lead tin iodide (PbSnI4) in No. 12
functional: ML-r²SCAN+rVV10
CBM effective mass: 0.4 mₑ

Rh7NpCa7Rb8Cl47 in No. 2
functional: ML-r²SCAN+rVV10
CBM effective mass: 25 mₑ

lanthanum cobalt oxide (LaCo7O12) in No. 204
functional: ML-r2SCAN
CBM effective mass: 1.5 mₑ

aluminum vanadium sulfide (AlVS4) in No. 62
functional: ML-r2SCAN
CBM effective mass: 2.6 mₑ

Cr4H10N14O3 in No. 2
functional: ML-r²SCAN+rVV10
CBM effective mass: 11 mₑ

NOAtF4 in No. 108
functional: ML-r²SCAN+rVV10
CBM effective mass: 4 mₑ

C2RuO6 in No. 12
functional: ML-r²SCAN, without spin-orbit coupling, over all directions
CBM effective mass: 4 mₑ

RbZn2InS4 in I-4
functional: ML-HSE06 with spin-orbit coupling where it matters, over all directions
CBM effective mass: 0.25 mₑ